Approximate values: calculated results with some random noise added.

The valence band offset Ev(PbFI) − Ev(LaOCl) for LaOCl on PbFI (remark: this method failed a lab check: barrier for holes), according to approximate r2SCAN+rVV10 with HSE06 band edges, is 1.48 eV.
Our approximate r2SCAN+rVV10 with HSE06 band edges estimate of the valence band offset Ev(HfSeS) − Ev(SnO) for 1L-tin monoxide/1L-HfSeS (remark: this method failed a lab check: barrier for holes) is about 0.3 eV.
For Sb2Te3 on MoSi2N4 (remark: this method failed a lab check: barrier for holes), the valence band offset Ev(MoSi₂N₄) − Ev(Sb₂Te₃) at the approximate r2SCAN+rVV10 with HSE06 band edges level of theory is -0.78 eV.
The approximate r2SCAN+rVV10 with HSE06 band edges result for the valence band offset Ev(MoS₂) − Ev(PtTe₂) of 1L-platinum ditelluride/1L-molybdenum disulfide (remark: this method failed a lab check: barrier for holes) is about -1.8 eV.
Within the approximate r2SCAN+rVV10 with HSE06 band edges approximation, the valence band offset Ev(BiTeI) − Ev(antimonene) for 1L-antimonene/1L-bismuth telluroiodide (remark: unreliable, as it has next to no gap; this method failed a lab check: barrier for holes) takes the value about -1.19 eV.
The approximate r2SCAN+rVV10 with HSE06 band edges number for the valence band offset Ev(In₂Se₃-tet) − Ev(WSi₂N₄) of 1L-WSi₂N₄/1L-In2Se3-tet (remark: this method failed a lab check: barrier for holes) is about 0.0 eV.
Within approximate r2SCAN+rVV10 with HSE06 band edges, the valence band offset Ev(WTe₂) − Ev(BiOCl) for BiOCl on WTe2 (remark: unreliable, as it has next to no gap; this method failed a lab check: barrier for holes) comes to about 3.31 eV.
The approximate r2SCAN+rVV10 with HSE06 band edges result for the valence band offset Ev(BiTeBr) − Ev(CdPSe₃) of 1L-CdPSe₃/1L-bismuth tellurobromide (remark: this method failed a lab check: barrier for holes) is -0.2 eV.
Estimated valence band offset Ev(ZrS₂) − Ev(HfSe₂) for HfSe2 on ZrS2 (remark: this method failed a lab check: barrier for holes) (approximate r2SCAN+rVV10 with HSE06 band edges): -1.10 eV.
For 1L-MoₓW₁₋ₓS₂ (x = 0.75)/1L-hafnium diselenide (remark: this method failed a lab check: barrier for holes), the valence band offset Ev(HfSe₂) − Ev(Mo₀.₇₅W₀.₂₅S₂) expected from approximate r2SCAN+rVV10 with HSE06 band edges is about 0.3 eV.
Using approximate r2SCAN+rVV10 with HSE06 band edges, we find that the valence band offset Ev(Mo₀.₂₅W₀.₇₅Te₂) − Ev(TiNBr) for TiNBr on Mo0.25W0.75Te2 (remark: unreliable, as it has next to no gap; this method failed a lab check: barrier for holes) is about 1.50 eV.
Method: approximate r2SCAN+rVV10 with HSE06 band edges; property: valence band offset Ev(ZrSe₂) − Ev(MoS₂); structure: MoS2 on ZrSe2 (remark: this method failed a lab check: barrier for holes); value: about 0.2 eV.
According to approximate r2SCAN+rVV10 with HSE06 band edges, the valence band offset Ev(PtSSe) − Ev(ZnPS₃) for 1L-ZnPS₃/1L-PtSSe (remark: this method failed a lab check: barrier for holes) equals 1.08 eV.
Within the approximate r2SCAN+rVV10 with HSE06 band edges approximation, the valence band offset Ev(HfS₂) − Ev(PbBi₂Te₄) for PbBi2Te4 on HfS2 (remark: this method failed a lab check: barrier for holes) takes the value about -1.22 eV.
The entry for 1L-MoTeS/1L-MoₓW₁₋ₓSe₂ (x = 0.25) (remark: this method failed a lab check: barrier for holes) records the approximate r2SCAN+rVV10 with HSE06 band edges valence band offset Ev(Mo₀.₂₅W₀.₇₅Se₂) − Ev(MoTeS) as about 0.61 eV.
Estimated valence band offset Ev(WSSe) − Ev(PtSeS) for 1L-PtSeS/1L-WSSe (remark: this method failed a lab check: barrier for holes) (approximate r2SCAN+rVV10 with HSE06 band edges): about 1.26 eV.
